ML-DFT-r2SCAN predicts that YScPa₂O₈ (P4̄2m, tetragonal) has a distance to the next valence band of 0.187 eV. ML-DFT-r2SCAN gives Cu6NbVSe8 (P-42m) a distance to the next valence band of 0.000 eV. ML-r2SCAN+rVV10 predicts that Ca5GeBr12 (C2/m) has a distance to the next valence band of 0.693 eV. ML-DFT-r2SCAN gives SrSn(SO4)3 (R3c) a distance to the next valence band of 0.002 eV. ML-r2SCAN+rVV10 predicts that Tl₂ScLaSe₄ (P4mm, tetragonal) has a distance to the next valence band of 0.763 eV. ML-DFT-r2SCAN predicts that KBiO₃ (R3̄, rhombohedral) has a distance to the next valence band of 0.004 eV. ML-r2SCAN+rVV10 predicts that Sr₆TeO₃S₂ (C2/m, monoclinic) has a distance to the next valence band of 0.089 eV. ML-r2SCAN+rVV10 gives naphthalene (C₁₀H₈) a distance to the next valence band of 0.001 eV. ML-DFT-r2SCAN gives Mg₃(OH)₂F₄ (Pnnm, orthorhombic) a distance to the next valence band of 0.002 eV. ML-DFT-r2SCAN predicts that Ba₂SrWO₆ (P2₁/c, monoclinic) has a distance to the next valence band of 0.000 eV. ML-DFT-r2SCAN gives Li₂InIO₆ (P2₁/c, monoclinic) a distance to the next valence band of 0.002 eV. ML-r2SCAN+rVV10 gives CsK₂InBr₆ (R3, rhombohedral) a distance to the next valence band of 0.000 eV.